Approximate values from a learned model for materials that may not exist (not first-principles results):

Task: estimate the ML-r2SCAN meta-GGA result for hexagonal Ho3Ac(OH)12 [P-6, no. 174].
Answer: effective mass of electrons 0.53 m0

Task: estimate the ML-r2SCAN meta-GGA result for monoclinic TbNb3O9 [P21/m, no. 11].
Answer: effective mass of electrons 1.36 m0

Q: What does ML-r2SCAN meta-GGA give for Li2TaNbO6 [R3]?
A: The effective mass of electrons is 2.00 m0.

Q: What does ML-r2SCAN+rVV10 give for triclinic C16H18Br4Na2Se12V2 [P-1, no. 2]?
A: The effective mass of electrons is 7.5 m0.

Q: What does ML-r2SCAN+rVV10 give for monoclinic Cs4K2Sn2H2AuCl7 [C2/c, no. 15]?
A: The effective mass of electrons is 0.90 m0.

Task: estimate the ML-r2SCAN+rVV10 result for monoclinic GdIrO3 [P21/c, no. 14].
Answer: effective mass of electrons 3.2 m0

Task: estimate the ML-r2SCAN+rVV10 result for monoclinic Sc4TePt2Se10 [Cm, no. 8].
Answer: effective mass of electrons 0.56 m0

Q: What does ML-r2SCAN+rVV10 give for cubic ZnGa2Se2S2 [F-43m, no. 216]?
A: The effective mass of electrons is 0.169 m0.